{"compound": "In0.0625Al0.625Ga0.3125Sb/AlGaSb (Al fraction 0.1875) heterojunction on a (001) InP substrate", "method": "ML-HSE06 + SOC", "remark": "this method failed a lab check", "electron barrier from the first layer into the second [eV]": 0.03}
{"compound": "AlPSb (Sb fraction 0.8125)/InGaAs (In fraction 0.5) heterojunction on a (001) In0.9375Ga0.0625P substrate", "method": "ML-HSE06 + SOC", "remark": "this method failed a lab check", "electron barrier from the first layer into the second [eV]": -0.76}